| Compound | Symmetry | Theory | Plasmonic quality −ε1/ε2 at 633 nm |
|---|---|---|---|
| La6Pt5Ag | #12 | ML-r2SCAN | 0.80 |
| LaAuZn | Pnma | ML-r2SCAN | 0.57 |
| V2AgGa | P4/mmm | ML-r2SCAN | 0.01 |
| CaSc5Ru4 | P4/mmm | ML-r2SCAN | 0.05 |
| Mg6PdSi | #139 | ML-r2SCAN | 0.93 |
| CaIrZnAl | #216 | ML-r2SCAN | 0.49 |
| MgW | Pm-3m | ML-r2SCAN | 0.17 |
| Rh5SnGe | #123 | ML-r2SCAN | 0.26 |
| Zr6Ti2Co3Pt3Rh2 | Pm | ML-r2SCAN | 0.00 |
| YWAgAl | #216 | ML-r2SCAN | 0.18 |
| La6ZnGa2 | #71 | ML-r2SCAN | 0.35 |
| Ba2PdAg2 | #12 | ML-r2SCAN | 0.17 |
| As3Si | #139 | ML-r2SCAN | 0.26 |
| NiRh3Lu4 | P4/mmm | ML-r2SCAN | 0.56 |
| Ca2MgZn2Al | Ibam | ML-r2SCAN | 0.64 |
| SrLaPt2Ga2 | #164 | ML-r2SCAN | 0.66 |
| Cu3PdSbSe5 | #19 | ML-r2SCAN+rVV10 | 0.04 |
| BaAg3Ca | P4/m | ML-r2SCAN | 0.76 |
| DyY3Pd12 | #164 | ML-r2SCAN | 0.00 |
| Au8TiSn2 | #189 | ML-r2SCAN | 0.39 |
| Ga17Al12 | #217 | ML-r2SCAN | 2.42 |
| SrYAg6 | #123 | ML-r2SCAN | 0.84 |
| La2Mg4NiPd | #38 | ML-r2SCAN | 0.28 |
| Nb2Rh9Zn | #123 | ML-r2SCAN | 0.08 |
| Zn2Rh3Tl | #65 | ML-r2SCAN | 0.05 |
| La2Ni9In | Cmmm | ML-r2SCAN | 0.35 |
| NbPtCuZn | F-43m | ML-r2SCAN | 0.11 |
| WCr4 | #166 | ML-r2SCAN | 0.00 |
| Sc4Ir2In5 | #55 | ML-r2SCAN | 0.10 |
| Mg3NiPd2Al3 | #47 | ML-r2SCAN | 0.74 |
| Sc5Co2Zn | #140 | ML-r2SCAN | 0.19 |
| SrPt2ZnGa | #44 | ML-r2SCAN | 0.48 |